Estimated by a model fitted to DFT

crystal & symmetry & system & theory & remark & result \\
\hline
rutile TiO2 & - & Sn on the Ti sublattice and a single H interstitial on neighbouring sites & surrogate HSE06 & - & binding energy of the complex formed via Sn_Ti(0) + H_i(+1) → Sn_Ti–H_i(+1) -0.05 eV \\
Sc2O3 & Ia-3 & Ni_Sc with a neighbouring V_Sc [-2], bixbyite & ML-estimated r2SCAN & - & rate-limiting migration barrier 2.42 eV \\
Al2O3 & - & interstitial Te carrying total charge 0, θ-phase & ML-predicted r2SCAN & - & migration barrier 0.43 eV \\
wurtzite AlN & P63mc & nearest-neighbor pair of titanium substituting for aluminum and substitutional antimony on the aluminum sublattice & ML-HSE06 & - & binding energy for all-neutral constituents 0.6 eV \\
monoclinic HfO2 & - & Te_O substitution beside calcium on the hafnium site & ML-HSE06 & - & pair binding energy (Ca_Hf(-2) + Te_O(0) → Ca_Hf–Te_O(-2)) 0.59 eV \\
zinc-blende ZnSe & - & Si_Zn-V_Zn pair, q = -2 & estimated r2SCAN & - & long-range migration barrier 1.69 eV \\
rutile SnO2 & - & complex of lithium replacing a tin atom and a Sr_Sn substitution & ML-HSE06 & shallow levels aren't counted & transition level above valence band (+1/0) 0.58 eV \\
2H-MoS2 & P63/mmc & Re_Mo-Sn_Mo complex & ML-estimated HSE06 & shallow levels aren't counted & 0/-1 level relative to the VBM 0.25 eV \\
monoclinic ZrO2 & - & interstitial H atom with Se at a site normally held by O as its nearest neighbour & ML-estimated HSE06 & - & complex binding energy, Se_O(+4) + H_i(+1) → Se_O–H_i(+5) -0.38 eV \\
SiC & F-43m & Re hopping via vacancies, 3C, on Si's site, paired with a vacancy of Si, charge +1 & ML-HSE06 & - & migration energy 6.29 eV \\
wurtzite GaN & - & Cr atom at an interstitial site, q = +2 & ML-predicted r2SCAN & - & rate-limiting migration barrier 1.46 eV \\
SiGe, ordered as zinc blende (the real alloy is random) & - & Mg on Si's site next to P on Ge's site & ML-estimated HSE06 & - & binding energy (positive if they attract) (Fermi level at the conduction band's bottom) 1.34 eV \\
bulk hexagonal BN & - & germanium substituting for boron paired with a sodium interstitial & ML-estimated HSE06 & shallow levels aren't counted & transition level below conduction band (0/-2) 0.16 eV \\
HfZrO4 & Pc & Mn on the Zr site paired with a Ti_Hf substitution, an ordered alloy & ML-estimated HSE06 & - & energy released by the reaction Mn_Zr(+1) + Ti_Hf(0) → Mn_Zr–Ti_Hf(+1) 0.21 eV \\
diamond cubic Si & - & Pd on Si's site next to interstitial Fe & ML-estimated HSE06 & shallow levels aren't counted & E(+1/0) − E_VBM 0.46 eV \\
C & Fd-3m & Ga substituting for C and a single Be atom replacing C side by side & estimated HSE06 & shallow levels aren't counted & thermodynamic 0/-1 level above the valence band 1.61 eV \\